Wherever a method is named below, the value is a machine-learned estimate of what it would give, not a calculation or measurement. Some random noise has been added.

For reference, the ML-r2SCAN+rVV10 work of separation (relaxed, with the impurity staying on whichever surface gives the lower energy) for rock salt-type TiN(110) covered first with Cl at a coverage of 2.00 ML and then with K(110) (remark: this method has passed no lab check, and failed one on pairs that react) is about 0.7 J/m².
Our ML-r2SCAN estimate of the relaxed separation energy per unit area for an overlayer of Au(111) on wolframite-type MgWO4(010) with H at an areal density of 5.1 nm^-2 at the buried interface (remark: not checked against measurements) is 0.1 J/m².
When the Bi(0001)/V-ended 211 MAX-type V2AlC(0001) interface after the addition of Cr at an areal density of 12.2 nm^-2 (remark: this method has passed no lab check, and failed one on pairs that react) is treated with ML-r2SCAN+rVV10, the relaxed work of separation (impurity left on the energetically preferred surface) is 2.4 J/m².
In the case of the CoAl(110)/B-ended aluminium diboride-type ScB2(0001) junction incorporating 2/3 ML of S (remark: this method has passed no lab check, and failed one on pairs that react), the work of adhesion (energy per area to part the interface into relaxed surfaces, leaving the impurity where the energy is lower) from ML-r2SCAN+rVV10 is about 1.3 J/m².
For reference, the ML-r2SCAN+rVV10 work of separation (relaxed separated slabs minus the joined interface, per unit area, with the impurity on its preferred side) for the Pt(111)-on-wolframite-type InTaO4(-111) interface carrying C at an areal density of 6.3 nm^-2 (remark: this method failed a lab check: a work of adhesion's change between two substrates) is 1.2 J/m².
